formula & space group & functional & reflectance (dip in reflectance) [%] \\
\hline
Ti6InP2 & P-62m, No. 189 & ML-DFT-r2SCAN & 43.5 \\
Zr7Cr2FeNi & P-3, No. 147 & ML-DFT-r2SCAN & 51.9 \\
PtZn5In7 & Imm2 & ML-DFT-r2SCAN & 77.4 \\
La6TbZn5 & Cmmm, No. 65 & ML-DFT-r2SCAN & 59.5 \\
Hf2Ta3Te9Se2 & Cmcm, No. 63 & ML-r2SCAN+rVV10 & 29.7 \\
Sn2RhIr & Fm-3m, No. 225 & ML-DFT-r2SCAN & 43.6 \\
Tb2CdO2 & I4/mmm, No. 139 & ML-DFT-r2SCAN & 16.2 \\
La6Y2GaSn2Rh17 & C2/m, No. 12 & ML-DFT-r2SCAN & 52.1 \\
SrGe2CuAl & P4/nmm, No. 129 & ML-DFT-r2SCAN & 42.7 \\
TaMoZn2 & P4/mmm, No. 123 & ML-DFT-r2SCAN & 49.2 \\
Ca2V2NiSbS6 & Cmc21, No. 36 & ML-r2SCAN+rVV10 & 27.9 \\
ScCaZn2In2 & P-3m1 & ML-DFT-r2SCAN & 45.0 \\
Sr4YSe5 & I4/m, No. 87 & ML-r2SCAN+rVV10 & 5.6 \\
Sr2MgAg2 & P4/mbm, No. 127 & ML-DFT-r2SCAN & 57.2 \\
Sc3Au2Zn7 & R-3m, No. 166 & ML-DFT-r2SCAN & 37.0 \\
Hf24MgSn8C3 & Fm-3m, No. 225 & ML-DFT-r2SCAN & 44.1 \\
La2CuZnPt6 & P4mm & ML-DFT-r2SCAN & 52.5 \\
Pt12RhSn3 & P4/mmm, No. 123 & ML-DFT-r2SCAN & 58.6 \\
Ti3C2N & C2/c & ML-DFT-r2SCAN & 33.1 \\
NaNb6Te8 & P-3 & ML-DFT-r2SCAN & 38.7 \\
PdCu4Ga4 & I4/mmm, No. 139 & ML-DFT-r2SCAN & 62.4 \\
LaPtIn6 & P4/mmm & ML-DFT-r2SCAN & 58.4 \\
GdIn4 & C2/m, No. 12 & ML-DFT-r2SCAN & 65.4 \\
La5PtS4 & I4/mmm, No. 139 & ML-DFT-r2SCAN & 16.1 \\
La3Y2Co8Ge2Os & P3m1, No. 156 & ML-DFT-r2SCAN & 50.1 \\
CaCuIn & P-62m, No. 189 & ML-DFT-r2SCAN & 49.6 \\
MgRhGa2 & Cmcm & ML-DFT-r2SCAN & 41.8 \\
Bi8CSb3Te3 & P-3c1 & ML-DFT-r2SCAN & 66.9 \\
LaMoTe & Pnma & ML-r2SCAN+rVV10 & 41.4 \\
HfPd2Bi & P4/mmm, No. 123 & ML-DFT-r2SCAN & 45.5 \\
CsHgCl2 & I4/mmm, No. 139 & ML-r2SCAN+rVV10 & 3.4 \\
FeCo6Ni2Ge6 & P-1, No. 2 & ML-DFT-r2SCAN & 41.2 \\